Estimates, from a fitted model

# ML-estimated band gap energy [electron volts]; ML-estimated melting point [K]; ML-estimated thermal conductivity [W m⁻¹ K⁻¹]
Sn₀.₂₅Pb₀.₇₅H₁₂C₂N₆Cl₆, 3.77, 440, 1.03
Si₀.₉Ge₀.₁O₂, 7.74, 1400, 4.06
Gd₂.₈Sc₁.₂S₆, 1.77, 1800, 1.30
BaSe₀.₇₅S₀.₂₅, 3.38, 2100, 3.40
Lu0.1Pr0.9AlO3, 5.96, 2200, 5.8
Ba₂H₃Cl, 3.06, 1100, 2.19
GaAgSb₂Te₃Se₂, 0.70, 830, 0.51
Ni₃Rb₂Se₄, 0.94, 1200, 1.55
Sr₂Ni₂RuS₂O₂, 0.74, 1600, 2.46
N2PtSeSCl2, 2.00, 490, 2.30
Cs₂AlIBr₄, 4.84, 690, 0.380
Ca1.8Mn0.2GeO4, 4.03, 1700, 2.70
K₂ZnSn₃Se₈, 1.99, 890, 0.72
Eu₂Zn₀.₉₇Cd₀.₀₃AsP, 0.77, 1500, 1.34
EuMgGeSe₄, 2.12, 1200, 1.12
Zn₀.₄Ni₀.₆F₂, 6.46, 1400, 5.2
Cs3As0.9Sb0.1, 0.92, 790, 0.412
Cs2Pd(IO3)6, 2.04, 660, 1.07
GaP₀.₉₈As₀.₀₂, 2.23, 1600, 49.4
Tl₂InAlTe₄, 1.05, 1100, 0.428
Si₀.₁₈P₀.₈₂, 0.94, 960, 8.1
Na₂W₃.₉Mo₀.₁O₁₃, 3.26, 1300, 2.55
LiMnB14, 1.49, 2100, 22.7
K2Fe0.95Ni0.05Ge3Se8, 1.79, 890, 0.84